Estimates for ideal, clean interfaces

ML-estimated r2SCAN+rVV10 predicts that a Pd(001)/Ni<sub>2</sub>B(112) stack (remark: this method has passed no lab check, and failed one on pairs that react) has a W<sub>sep</sub> of 3.88 J m⁻². ML-estimated r2SCAN+rVV10 predicts that IrGe(011) grown on Pd(100) has a W<sub>sep</sub> of 3.3 J m⁻². ML-estimated r2SCAN+rVV10 gives Mg<sub>3</sub>NF<sub>3</sub>(100) grown on BaZnO<sub>2</sub>(01-12) a W<sub>sep</sub> of 1.24 J m⁻². ML-estimated r2SCAN+rVV10 predicts that Y<sub>2</sub>C<sub>3</sub>(110) grown on ZrAl<sub>3</sub>(101) has a W<sub>sep</sub> of 2.4 J m⁻². ML-estimated r2SCAN+rVV10 predicts that Na(110) on K-ended KMgF3(001) (cubic perovskite structure) (remark: this method failed a lab check: a work of adhesion's change between two substrates) has a W<sub>sep</sub> of 0.2 J m⁻². ML-estimated r2SCAN+rVV10 predicts that ZrSe<sub>3</sub>(101) grown on GeS(100) has a W<sub>sep</sub> of 0.3 J m⁻². ML-estimated r2SCAN+rVV10 predicts that PrMg<sub>2</sub>(111) grown on Ca<sub>4</sub>P<sub>2</sub>O(001) (remark: this method failed a lab check: work of separation) has a W<sub>sep</sub> of 1.07 J m⁻². ML-estimated r2SCAN+rVV10 gives TiIr<sub>3</sub>(110) grown on Fe<sub>3</sub>Al<sub>2</sub>Si<sub>4</sub>(021) a W<sub>sep</sub> of 4.84 J m⁻².